ML estimates for real and hypothetical materials (not simulated directly):

When V₂CrNi₂Pt₆(010) (space group Cc, #9) is calculated with ML-DFT (r2SCAN), the workfunction is 4.88 eV. When the CuPd(110)–SnO₂(110) interface is calculated with ML-r²SCAN+rVV10 with HSE06 band edges, the n-type barrier height is 0.04 eV. We ran ML-DFT (r2SCAN) on the (11-26) surface of Na3VO3Se (space group R3c) (from the bulk band edges) and found that its ionisation energy is 5.34 eV. When selenium substituting for sulfur in spinel ZnSc₂S₄ is calculated with ML-r²SCAN with HSE06 band edges (remark: further charges may be stable), the (1+/0) charge transition level above the VBM is 0.09 eV.